Surrogate-model predictions for materials that may not exist (not first-principles results):

| formula | functional | remark | result |
|---|---|---|---|
| In0.3125Ga0.6875As0.3125Sb0.6875/InAs heterostructure on InAs(110) | ML-HSE06 with spin–orbit coupling | this method failed a lab check | valence band offset ΔEv (positive if lower in InAs) 0.51 eV |
| Al0.125Ga0.875Sb/ZnS0.25Te0.75 heterostructure on Zn0.03Cd0.97S(110) | ML-HSE06 with spin–orbit coupling | this method failed a lab check | valence band offset ΔEv (positive if lower in ZnS0.25Te0.75) 1.11 eV |
| In0.625Al0.375Sb/In0.75Al0.25Sb heterostructure on InAs(001) | ML-HSE06 with spin–orbit coupling | this method failed a lab check | valence band offset ΔEv (positive if lower in In0.75Al0.25Sb) -0.08 eV |
| InAs/In0.1875Al0.3125Ga0.5As heterostructure on In0.81Al0.19As(001) | ML-HSE06 with spin–orbit coupling | this method failed a lab check | valence band offset ΔEv (positive if lower in In0.1875Al0.3125Ga0.5As) 0.01 eV |
| Si0.28125Ge0.71875/Si0.9375Ge0.0625 heterostructure on ZnSe(001) | ML-HSE06 with spin–orbit coupling | this method failed a lab check | valence band offset ΔEv (positive if lower in Si0.9375Ge0.0625) 0.37 eV |
| Ge/Si0.875Ge0.125 heterostructure on Si(001) | ML-HSE06 with spin–orbit coupling | this method failed a lab check | valence band offset ΔEv (positive if lower in Si0.875Ge0.125) 0.93 eV |
| In0.4375Ga0.5625As/In0.1875Al0.6875Ga0.125As on In0.25Al0.75As(001) | ML-HSE06 with spin–orbit coupling | this method failed a lab check | valence band offset ΔEv (positive if lower in In0.1875Al0.6875Ga0.125As) 0.43 eV |
| GaAs/In0.3125Al0.25Ga0.4375As0.1875P0.8125 heterostructure on GaAs(001) | ML-HSE06 with spin–orbit coupling | this method failed a lab check | valence band offset ΔEv (positive if lower in In0.3125Al0.25Ga0.4375As0.1875P0.8125) 0.47 eV |
| GaAs0.4375Sb0.5625/GaP on GaAs(001) | ML-HSE06 with spin–orbit coupling | this method failed a lab check | valence band offset ΔEv (positive if lower in GaP) 1.00 eV |
| In0.3125Ga0.6875As/Hg0.4375Cd0.5625S0.6875Te0.3125 heterostructure on InP(110) | ML-HSE06 with spin–orbit coupling | this method failed a lab check | valence band offset ΔEv (positive if lower in Hg0.4375Cd0.5625S0.6875Te0.3125) 0.28 eV |
| CdSe/CdS0.25Se0.6875Te0.0625 heterostructure on GaSb(001) | ML-HSE06 with spin–orbit coupling | this method failed a lab check | valence band offset ΔEv (positive if lower in CdS0.25Se0.6875Te0.0625) -0.03 eV |
| Zn0.6875Mg0.3125S0.625Te0.375/Al0.25Ga0.75As0.875P0.125 heterostructure on GaAs(001) | ML-HSE06 with spin–orbit coupling | this method failed a lab check | valence band offset ΔEv (positive if lower in Al0.25Ga0.75As0.875P0.125) -0.40 eV |
| CdS0.125Se0.875/Al0.875Ga0.125As heterostructure on GaAs(001) | ML-HSE06 with spin–orbit coupling | this method failed a lab check | valence band offset ΔEv (positive if lower in Al0.875Ga0.125As) -0.30 eV |
| ZnTe/Cd0.1875Mg0.8125Se heterostructure on GaSb(001) | ML-HSE06 with spin–orbit coupling | this method failed a lab check | valence band offset ΔEv (positive if lower in Cd0.1875Mg0.8125Se) 1.44 eV |
| In0.5Al0.5As/MgS0.625Te0.375 heterostructure on In0.5Ga0.5As(110) | ML-HSE06 with spin–orbit coupling | this method failed a lab check | valence band offset ΔEv (positive if lower in MgS0.625Te0.375) 0.84 eV |
| Al0.125Ga0.875N/In0.3125Al0.4375Ga0.25N heterostructure on Al0.75Ga0.25N(10−10) | ML-HSE06 with spin–orbit coupling | this method failed a lab check | valence band offset ΔEv (positive if lower in In0.3125Al0.4375Ga0.25N) -0.21 eV |
| Al0.75Ga0.25As0.6875Sb0.3125/In0.0625Al0.875Ga0.0625P heterostructure on In0.25Ga0.75As(001) | ML-HSE06 with spin–orbit coupling | this method failed a lab check | valence band offset ΔEv (positive if lower in In0.0625Al0.875Ga0.0625P) 0.76 eV |
| In0.75Al0.25As/Zn0.4375Cd0.3125Mg0.25S0.125Se0.875 heterostructure on AlAs(110) | ML-HSE06 with spin–orbit coupling | this method failed a lab check | valence band offset ΔEv (positive if lower in Zn0.4375Cd0.3125Mg0.25S0.125Se0.875) 1.24 eV |
| GaAs/Al0.875Ga0.125P heterostructure on GaAs(110) | ML-HSE06 with spin–orbit coupling | this method failed a lab check | valence band offset ΔEv (positive if lower in Al0.875Ga0.125P) 0.86 eV |
| In0.125Al0.875As0.4375P0.5625/Si0.09375Ge0.8125Sn0.09375 on GaAs(001) | ML-HSE06 with spin–orbit coupling | this method failed a lab check | valence band offset ΔEv (positive if lower in Si0.09375Ge0.8125Sn0.09375) -1.46 eV |
| In0.3125Ga0.6875As0.125Sb0.875/GaSb heterostructure on GaSb(001) | ML-HSE06 with spin–orbit coupling | this method failed a lab check | valence band offset ΔEv (positive if lower in GaSb) 0.02 eV |
| In0.125Al0.875N/In0.125Al0.75Ga0.125N heterostructure on GaN(0001) | ML-HSE06 with spin–orbit coupling | this method failed a lab check | valence band offset ΔEv (positive if lower in In0.125Al0.75Ga0.125N) -0.09 eV |
| CdTe/ZnTe on CdTe(110) | ML-HSE06 with spin–orbit coupling | this method failed a lab check | valence band offset ΔEv (positive if lower in ZnTe) -0.18 eV |
| In0.0625Al0.4375Ga0.5N/Al0.8125Ga0.1875N heterostructure on GaN(10−10) | ML-HSE06 with spin–orbit coupling | this method failed a lab check | valence band offset ΔEv (positive if lower in Al0.8125Ga0.1875N) 0.25 eV |
| In0.25Al0.4375Ga0.3125As0.5P0.5/In0.1875Al0.75Ga0.0625As heterostructure on In0.375Al0.625As(001) | ML-HSE06 with spin–orbit coupling | this method failed a lab check | valence band offset ΔEv (positive if lower in In0.1875Al0.75Ga0.0625As) 0.04 eV |
| In0.125Ga0.875As/Al0.1875Ga0.8125As0.75Sb0.25 heterostructure on GaAs0.875P0.125(001) | ML-HSE06 with spin–orbit coupling | this method failed a lab check | valence band offset ΔEv (positive if lower in Al0.1875Ga0.8125As0.75Sb0.25) -0.24 eV |
| Zn0.6875Mg0.3125Se0.8125Te0.1875/CdS0.5Se0.5 heterostructure on InP(001) | ML-HSE06 with spin–orbit coupling | this method failed a lab check | valence band offset ΔEv (positive if lower in CdS0.5Se0.5) 0.30 eV |
| In0.5Al0.5As/In0.6875Al0.3125As heterostructure on In0.75Al0.25As(001) | ML-HSE06 with spin–orbit coupling | this method failed a lab check | valence band offset ΔEv (positive if lower in In0.6875Al0.3125As) -0.06 eV |
| GaAs/In0.5Al0.1875Ga0.3125As heterostructure on GaAs(001) | ML-HSE06 with spin–orbit coupling | this method failed a lab check | valence band offset ΔEv (positive if lower in In0.5Al0.1875Ga0.3125As) -0.07 eV |
| In0.75Ga0.25As/Zn0.875Mg0.125Se heterostructure on InP(110) | ML-HSE06 with spin–orbit coupling | this method failed a lab check | valence band offset ΔEv (positive if lower in Zn0.875Mg0.125Se) 1.03 eV |
| In0.375Al0.625Sb/CdS0.75Se0.25 heterostructure on CdTe(110) | ML-HSE06 with spin–orbit coupling | this method failed a lab check | valence band offset ΔEv (positive if lower in CdS0.75Se0.25) 1.27 eV |
| Hg0.1875Mg0.8125S/Si0.78125Ge0.21875 heterostructure on Ge(110) | ML-HSE06 with spin–orbit coupling | this method failed a lab check | valence band offset ΔEv (positive if lower in Si0.78125Ge0.21875) -1.96 eV |